{"formula": "Sc3TiN3", "sg": "Cm, monoclinic", "case": "(001)-oriented surface", "xc": "an ML model of the study of adsorption in HSE06+D4 (starting from r²SCAN's structures)", "HSE06-D4 E_ad of O [eV]": -3.70}
{"formula": "Si2C", "sg": "P42/mnm", "case": "(103) surface", "xc": "an ML model of the study of adsorption in HSE06+D4 (starting from r²SCAN's structures)", "HSE06-D4 E_ad of S [eV]": -1.66}